Machine-learning estimates, not calculations

compound & case & method & result \\
\hline
monoclinic ZrO2 & B_Zr-F_i pair & surrogate HSE06 & binding energy for E_F pinned at the host's own trapped hole's level 0.61 eV \\
wurtzite GaN & nearest-neighbour configuration of Sn at a site normally held by Ga and La on the Ga sublattice & ML-estimated HSE06 & energy gain upon La_Ga(0) + Sn_Ga(+1) → La_Ga–Sn_Ga(+1) 0 eV \\
cubic GaAs & first-neighbour pair formed by an interstitial F atom and the Li_Ga substitutional defect & ML-HSE06 & binding energy (positive if they attract) (Li_Ga(-1) + F_i(+1) → Li_Ga–F_i(0)) 1.16 eV \\
4H-SiC & Lu atom occupying a Si site next to a Mg_C substitution & ML-estimated HSE06 & binding energy (positive if they attract) (Lu_Si(-1) + Mg_C(-1) → Lu_Si–Mg_C(-2)) 0.39 eV \\